Estimates, from a fitted model

# ML-estimated volume per atom [Å³/atom]
IH₇CdC₃O₂Cl₂ is 14.6
Si₄WPt₃ is 14.6
KVCr2O8 is 15.1
Ga₂ZnCl₈ [No. 14] is 28
PtBeSb is 17.0
K6TbCd3I15 is 41
Cs₃Ge₂P₅S₁₈ is 27
Na₂Fe₀.₉₇Ga₀.₀₃CuF₇ is 12.6